ML estimates for real and hypothetical materials (not calculations)

Ca7O24RhSb9 (P-1, triclinic) was studied in ML-r2SCAN, where its ΔH_f equals -2.1 eV per atom.
Mo5Si3(100) deposited on Ga2AsP(100) [zincblende (110)], coincidence cell 2 was studied in ML-r2SCAN+rVV10 (remark: this method failed a lab check), where its separation work equals 2.4 J m-2.
Within ML-GW (G₀W₀@r2SCAN), Si3BC3P (R3m) is found to have a predicted band gap E_g of 1.9 eV.
HfMgN2 (R-3m, rhombohedral) was studied in ML-HSE06, where its predicted band gap E_g equals 2.2 eV.